Estimates for ideal, clean interfaces

With estimated r2SCAN+rVV10, we obtain for Re(0001) deposited on Li-ended LiAlO2(101) (remark: this method failed a lab check: a work of adhesion's change between two substrates) a work of interfacial separation per unit area of 0.75 J m⁻².
Calculations on the hexagonal NbN(10-12)/body-centered cubic Mo(100) interface with estimated r2SCAN+rVV10 yield an interface separation energy of 4.29 J m⁻².
With estimated r2SCAN+rVV10, we obtain for Ca(111) deposited on RhSi(001) (remark: this method has passed no lab check, and failed one on pairs that react) a work of interfacial separation per unit area of 2.57 J m⁻².
Calculations on the tetragonal MoO2(001)/cubic ZnS(100) interface with estimated r2SCAN+rVV10 (remark: this method failed a lab check: work of separation) yield an interface separation energy of 1.08 J m⁻².
Calculations on P4/nmm SrHCl(001) on Fm-3m Mg2Sn(110) with estimated r2SCAN+rVV10 yield an interface separation energy of 0.19 J m⁻².
With estimated r2SCAN+rVV10, we obtain for the trigonal ZrTe2(0001)/fcc Cu(110) interface an interface separation energy of 1.2 J m⁻².
With estimated r2SCAN+rVV10, we obtain for the bcc Cr(100)/body-centered cubic Mo(110) interface an interface separation energy of 3.89 J m⁻².
With estimated r2SCAN+rVV10, we obtain for the Cu3Au-type VIr3(110)/cubic ZnTe(110) interface (remark: this method failed a lab check: work of separation) an interface separation energy of 2.14 J m⁻².